ML-r2SCAN+rVV10 with HSE06 band edges gives interstitial Te in CuSbTe2 (Pnma) (in the growth that favours it most) (remark: further charges may be stable) an energy of formation for net charge +2 with the electron chemical potential at the VBM of 1.73 eV.